* tetragonal Ba2ZrO4(001) deposited on hexagonal AgCoO2(10-10): ML-r2SCAN+rVV10 with HSE06 band edges barrier height for holes going from Ba2ZrO4 to AgCoO2 0.72 eV